Surrogate-model predictions

According to ML-estimated r2SCAN+rVV10, a TiRe (100) [Pm-3m]/Ti<sub>3</sub>O (0001) [P-31c] stack has an ideal work of separation of 5.84 J m-2. According to ML-estimated r2SCAN+rVV10, Fm-3m PbSe(111) on R-3c Ga2O3(0001) has an ideal work of separation of 0.91 J m-2. At the ML-estimated r2SCAN+rVV10 level, a ScAlN<sub>2</sub> (010) [Pmc2<sub>1</sub>] [wurtzite (10-10)]/Li<sub>2</sub>Se (110) [Fm-3m] stack shows an ideal work of separation of 1.07 J m-2. According to ML-estimated r2SCAN+rVV10, a RuIn<sub>3</sub> (001) [P4<sub>2</sub>/mnm]/YN (100) [Fm-3m] stack has an ideal work of separation of 1.1 J m-2. According to ML-estimated r2SCAN+rVV10, an AuBr (001) [P4<sub>2</sub>/ncm]/CdS (100) [F-43m] stack has an ideal work of separation of 0.32 J m-2. At the ML-estimated r2SCAN+rVV10 level, a PtGe (001) [Pnma]/PtSi (100) [Pnma] stack shows an ideal work of separation of 3.29 J m-2. At the ML-estimated r2SCAN+rVV10 level, Fm-3m ScSe(100) on P4/nmm BaHCl(101) (remark: this method failed a lab check: work of separation) shows an ideal work of separation of 0.59 J m-2. According to ML-estimated r2SCAN+rVV10, a Ru<sub>4</sub>Si<sub>3</sub> (001) [Pnma]/Au (100) [Fm-3m] stack has an ideal work of separation of 2.8 J m-2. According to ML-estimated r2SCAN+rVV10, rock salt-type NaCl (001) with a Sc (0001) overlayer (remark: this method failed a lab check: a work of adhesion's change between two substrates) has an ideal work of separation of 0.52 J m-2. At the ML-estimated r2SCAN+rVV10 level, a PtTe<sub>2</sub> (0001) [P-3m1]/NbN (10-11) [P-6m2] stack shows an ideal work of separation of 1.99 J m-2. At the ML-estimated r2SCAN+rVV10 level, a Sn (110) [I4<sub>1</sub>/amd]/Li (110) [Im-3m] stack shows an ideal work of separation of 1.66 J m-2. According to ML-estimated r2SCAN+rVV10, fluorite-type CdF<sub>2</sub> (111) with a Cu (001) overlayer (remark: this method failed a lab check: a work of adhesion's change between two substrates) has an ideal work of separation of 0.85 J m-2. According to ML-estimated r2SCAN+rVV10, a Na (100) [Im-3m]/Li (111) [Im-3m] stack has an ideal work of separation of 0.64 J m-2. According to ML-estimated r2SCAN+rVV10, an AlGaN<sub>2</sub> (010) [Pmc2<sub>1</sub>] [wurtzite (10-10)]/LuVO<sub>4</sub> (110) [I4<sub>1</sub>/amd] stack has an ideal work of separation of 1.32 J m-2. According to ML-estimated r2SCAN+rVV10, a LaNi<sub>2</sub> (111) [Fd-3m]/HoMg (100) [Pm-3m] stack has an ideal work of separation of 2.34 J m-2. According to ML-estimated r2SCAN+rVV10, a V<sub>3</sub>Sb (111) [Pm-3n]/BaTe<sub>2</sub> (101) [I4/mcm] stack (remark: this method failed a lab check: work of separation) has an ideal work of separation of 2.98 J m-2.